| Crystal | Symmetry | Method | Remark | Result |
|---|---|---|---|---|
| K3MnSr8 | R-3 | ML-r2SCAN+U | - | estimated energy band gap 0.00 eV |
| CoSeO4·H2O | C2/c | ML-r2SCAN+U | without LO-TO splitting | top zone-centre optical mode 3421 cm-1 |